Within ML-DFT (r2SCAN), Al7Zn3B4IrPt21 (Cm) is found to have a lowest Drude plasma frequency of 2.40 eV.

Within ML-hybrid DFT (HSE06), Ca2AsVO7 (Cm) is found to have a below-gap reflectance of 0.077.

Within ML-r2SCAN and HSE06, Cs3ReO4 (I-42m) is found to have a largest ωLO among the polar modes of 825 cm-1.

TlCo3S5 (C2/m) was studied in ML-DFT (r2SCAN), where its Debye temperature from the first moment of the phonon density of states equals 465 K.

Within ML-DFT (r2SCAN), ZnRuIn2 (P4/mmm) is found to have a lowest of the three principal unscreened plasma energies of 4.63 eV.

Within ML-DFT (r2SCAN), Zr2TiC3 (P-3m1) is found to have a Fermi-surface rms average of vF of 6.46 ×10⁵ m/s.

Within ML-r2SCAN+U, Ag5Sr3F12 (P-62m) is found to have a transverse speed of sound of 1.83 km/s.

C(OH)2 (Cc) was studied in ML-r2SCAN+rVV10, where its specific isochoric heat capacity cv at T = 298 K equals 1.12 kJ/(kg K).

Within ML-DFT (r2SCAN), SrGe7P10 (P1) (at 300 K) is found to have a lattice thermal conductivity along [001] of 1.06 W/(m·K).

Within ML-DFT (r2SCAN), Sr9Mg3N14 (P2) is found to have an elastic stiffness constant C11 of 120 GPa.

CaFeOS (P-62c) was studied in ML-HSE06, on the structure from r2SCAN, of the electrons alone, at long wavelengths, where its optical index n equals 2.22.

Within ML-DFT (r2SCAN), ScSrO4 (P-1) is found to have a below-gap reflectance of 0.087.